Machine-learning estimates, not calculations

| compound | space group | case | theory | result |
|---|---|---|---|---|
| Ge | - | Si_{Ge}-Niᵢ pair | ML-estimated hybrid DFT (HSE06) | E_bind (n-type limit, EF = Ec, > 0 is attractive) 0.1 eV |
| 4H-SiC | No. 186 | complex formed by a substitutional Ti impurity at the Si site and a substitutional vanadium impurity at the Si site | ML-estimated hybrid DFT (HSE06) | E_bind (neutral pair from neutral constituents, > 0 is attractive) 0.21 eV |